{"formula": "monoclinic Co2VO4(OH)", "sg": "P2_1, monoclinic", "xc": "ML-r²SCAN+U", "predicted energy gap [eV]": 2.0}